1. monoclinic Ag2Co3In2Ge6S16 (space group C2), cobalt-site vacancy: ML-DD-RSH-CAM (remark: further charges may be stable) (-/0) acceptor level above the valence band 0.94 eV
2. tetragonal SnBeAg2Se4 (space group I-4), antimony-for-tin substitution: ML-r2SCAN+rVV10 with HSE06 band edges (remark: further charges may be stable) (-/0) acceptor level above the valence band 1.30 eV
3. Rb2Li14Pb3O14 (space group Immm), Ga on Pb's site: ML-r2SCAN with HSE06 band edges (remark: further charges may be stable) (-/0) acceptor level above the valence band 1.48 eV
4. tetragonal AlMg2RbS4 (space group I-42m), aluminum-on-magnesium antisite: ML-r2SCAN+rVV10 with HSE06 band edges (remark: further charges may be stable) (-/0) acceptor level above the valence band 4.09 eV
5. hexagonal BaGaLuO3F2 (space group P63/m), boron-for-fluorine substitution: ML-HSE06 (remark: further charges may be stable) (-/0) acceptor level above the valence band 3.62 eV
6. monoclinic ScIn5N6 (space group C2/m), magnesium-for-scandium substitution: ML-r2SCAN with HSE06 band edges (remark: further charges may be stable) (-/0) acceptor level above the valence band 0.01 eV
7. orthorhombic UTlLiS3 (space group Cmcm), lithium-on-thallium antisite: ML-HSE06 (remark: further charges may be stable) (-/0) acceptor level above the valence band 1.74 eV
8. triclinic C20H14S2 (space group P-1), nitrogen-for-sulfur substitution: ML-r2SCAN+rVV10 with HSE06 band edges (remark: further charges may be stable) (-/0) acceptor level above the valence band 2.10 eV
9. orthorhombic AlCa3Sb3 (space group Pnma), antimony-on-aluminum antisite: ML-r2SCAN with HSE06 band edges (remark: further charges may be stable) (-/0) acceptor level above the valence band 0.64 eV
10. SnF4 (space group I4/mmm), In on Sn's site: ML-HSE06 (remark: further charges may be stable) (-/0) acceptor level above the valence band 1.55 eV
11. monoclinic CrZnP2S6 (space group P21), nitrogen-for-sulfur substitution: ML-r2SCAN+rVV10 with HSE06 band edges (remark: further charges may be stable) (-/0) acceptor level above the valence band 0.85 eV
12. CdInPSe (space group R3m), N on Se's site: ML-HSE06 (remark: further charges may be stable) (-/0) acceptor level above the valence band 0.03 eV
13. trigonal Ga3Sr3SbSi2O14 (space group P321), germanium-for-antimony substitution: ML-HSE06 (remark: further charges may be stable) (-/0) acceptor level above the valence band 1.28 eV
14. orthorhombic Ga2CaO4 (space group Pna21), indium-for-gallium substitution: ML-HSE06 (remark: further charges may be stable) (-/0) acceptor level above the valence band 5.02 eV
15. monoclinic CuNdS2 (space group P21/c), nitrogen-for-sulfur substitution: ML-r2SCAN with HSE06 band edges (remark: further charges may be stable; 4f levels left out) (-/0) acceptor level above the valence band 0.14 eV
16. hexagonal SnBaSi3O9 (space group P-6c2), aluminum-for-silicon substitution: ML-HSE06 (remark: further charges may be stable) (-/0) acceptor level above the valence band 1.10 eV
17. tetragonal Pr4Li5Si4O16F (space group I-4), silicon-site vacancy: ML-r2SCAN with HSE06 band edges (remark: further charges may be stable; 4f levels left out) (-/0) acceptor level above the valence band 2.67 eV
18. cubic RhLaF6 (space group Fm-3m), vanadium-for-rhodium substitution: ML-HSE06 (remark: further charges may be stable) (-/0) acceptor level above the valence band 3.64 eV
19. orthorhombic Tl2Te3 (space group Pnma), nitrogen-for-tellurium substitution: ML-DD-RSH-CAM (remark: further charges may be stable) (-/0) acceptor level above the valence band 0.10 eV
20. YTaO4 (space group C2/c), F on O's site: ML-HSE06 (remark: further charges may be stable) (-/0) acceptor level above the valence band 5.06 eV
21. orthorhombic SnO2 (space group Pbcn), nitrogen-for-oxygen substitution: ML-HSE06 (remark: further charges may be stable) (-/0) acceptor level above the valence band 2.83 eV
22. monoclinic RhPS (space group P21/c), phosphorus-site vacancy: ML-HSE06 (remark: further charges may be stable) (-/0) acceptor level above the valence band 0.95 eV
23. Pb4ZrTi3O12 (space group I4mm), Al on Ti's site: ML-r2SCAN with HSE06 band edges (remark: further charges may be stable) (-/0) acceptor level above the valence band 0.19 eV
24. orthorhombic Nb2CaO4 (space group Pbcm), oxygen-site vacancy: ML-HSE06 (remark: further charges may be stable) (-/0) acceptor level above the valence band 1.44 eV